Estimated by a model fitted to DFT

monoclinic HfO2, Ag_Hf-H_i pair by surrogate HSE06 (remark: shallow levels aren't counted) → thermodynamic charge transition level (-1/-2) from the valence band 1.76 eV
bixbyite Y2O3, complex of vanadium at an interstitial site and Cl incorporated on the O sublattice by ML-hybrid DFT (HSE06) (remark: shallow levels aren't counted) → E(+/0) - E_VBM 4.7 eV
beta-Si3N4 [P63/m], In in place of one Si atom next to a Si vacancy by estimated HSE06 (remark: shallow levels aren't counted) → E(-3/-4) − E_VBM 3.58 eV
wurtzite AlN [P63mc], Zr on the Al sublattice adjacent to the Sc_Al substitutional defect by surrogate HSE06 (remark: shallow levels aren't counted) → transition level above valence band (0/-1) 5.01 eV
4H-SiC [P63mc], Sc_Si-N_i complex by estimated HSE06 (remark: shallow levels aren't counted) → thermodynamic charge transition level (+2/+1) from the valence band 0.12 eV
SiGe, ordered as zinc blende (the real alloy is random), Be atom occupying a Si site next to a vacant Si site by ML-HSE06 (remark: shallow levels aren't counted) → transition level for -1/-2 relative to the VBM 0.59 eV
bulk hexagonal BN, Ge at a site normally held by B in the first coordination shell of Hf at a site normally held by B by ML-HSE06 (remark: shallow levels aren't counted) → thermodynamic charge transition level (+2/+1) from the valence band 2.21 eV
α-quartz SiO2, Sc at a site normally held by Si directly beside Se on the O sublattice by ML-HSE06 (remark: shallow levels aren't counted) → position of the +2/+1 level above the VBM 1.29 eV
monoclinic ZrO2 [P21/c], Na on Zr's site next to Sc on Zr's site by surrogate HSE06 (remark: shallow levels aren't counted) → thermodynamic charge transition level (-1/-2) from the valence band 1.22 eV
diamond, Ga on C's site next to interstitial C by ML-estimated HSE06 (remark: shallow levels aren't counted) → 0/-1 ionization level above the VBM 2.41 eV
A-lanthanum oxide, defect pair of hafnium substituting for lanthanum and an interstitial vanadium atom by ML-predicted HSE06 (remark: shallow levels aren't counted) → transition level above valence band (-1/-2) 4.93 eV
θ-Al2O3, substitutional F on the O site as a nearest neighbour of a single Li interstitial by estimated HSE06 (remark: shallow levels aren't counted) → ε(+2/0) − E_V 5.08 eV